Estimates, from a fitted model

ML-estimated lattice contribution to the thermal conductivity [W/(m K)]:
ErAl2Pt3 intermetallic, 4.04
RuSi0.26Sb2S0.74, 2.12
GeH2Lu2Se4, 1.79
cubic PtAlRu2 intermetallic [Fm-3m], 8.4
Ta5Al3F12, 6.7
Na2ZnSiTe4, 0.60
RuGe0.14Sb2Te0.86, 1.29
BaMn5O16P4, 2.71
TmAgC (thulium silver carbide), 8.1
Nb0.516Hf0.344CoSb [F-43m], 4.04
Nb0.8CoMg0.95In0.05, 6.6
CuIn0.73Al0.27Te2, 3.67
La0.89Os0.6Fe3.4Sb12.02, 1.43
CoSi0.83Ge0.17, 6.6
cubic Nb0.8075Ta0.0425CoSb (niobium tantalum cobalt antimonide) [F-43m], 3.77
Zr2AlNi2Bi intermetallic, 6.2
Ag2SrSnS4, 0.53
Pr0.72Ce0.18Fe4Sb12 (praseodymium cerium iron antimonide), 1.23
Ga2HgTe (gallium mercury telluride), 0.81
PrCoAl intermetallic, 4.57
orthorhombic Ba3AlSb3 (barium aluminum antimonide) [Cmce], 0.85
Ge0.85Si0.15S, 2.19
Cu2HgBaTe4, 0.60
K0.75Na0.25P15 (potassium sodium phosphide), 3.05